Surrogate-model predictions for possibly hypothetical materials

* Ba2SnGeSb4S12 (P2/c), (010) surface: ML-r²SCAN+rVV10 surface energy 0.39 J/m2
* amorphous Sn68Al18Ga14 oxide: ML-r²SCAN+rVV10 (remark: a learned potential made the glass) formation energy -2.00 eV/atom
* Zr3Co (1 3 0) (P42/n, no. 86): ML-r²SCAN+rVV10 work function 3.69 eV
* junction between GaSb0.625As0.375 and Cd0.4375Zn0.5625Se on a (001) InP substrate: ML-HSE06+SOC (remark: this method failed a lab check) hole barrier from the first layer into the second 1.37 eV
* Si6H6CuN8O4 (P21/c), (10-1) surface, from the bulk band edges: ML-hybrid DFT (HSE06) ionization potential 6.78 eV
* Im-3m V(111) on I23 Bi12GeO20(110): ML-r²SCAN+rVV10 with HSE06 band edges (remark: this method failed a lab check) electron barrier 0.97 eV
* amorphous Si0.73In0.27O1.865: ML-r²SCAN+rVV10 (remark: a learned potential made the glass) density 3.33 g/cm³
* a-Sn0.7Al0.3O1.85 gate dielectric on Ge: ML-r²SCAN with hybrid band edges (remark: a learned potential made the glass; this method failed a lab check) electron barrier -0.17 eV